Estimates, from a fitted model

Columns: ML-estimated static relative permittivity; ML-estimated average atomic volume [Å³]; ML-estimated bulk modulus [GPa]; ML-estimated thermal conductivity [W/(m K)]; ML-estimated Debye temperature θ_D [kelvin]
ScCu2BiO5 20 12.32 100 2.3 372
Fe3Cu2Au3O10 15 11.60 160 4.6 317
Cu3TaTe0.2Se3.8 7.3 22.5 39.5 2.9 218
La0.15Ca0.85MnO3 32 10.68 181 3.1 621
GdKP2BHO9 [P-1] 7.7 11.90 70 2.1 453
BaZn3(CO3)4 10 10.99 85 1.7 420
HoTaIrO6 19 12.05 175 3.0 363
Ca0.21Sr0.79MnO3 43 11.36 149 2.4 532